ML estimates for real and hypothetical materials (not simulated directly).

a (001)-oriented KRa₃Hf₂Nb₂O₁₂ surface (No. 123) was studied in ML-r2SCAN+rVV10, where its work function equals 1.75 eV.
an Au₂Ga contact on AlAs(001) was studied in ML-r²SCAN, where its interface energy equals 0.43 J/m².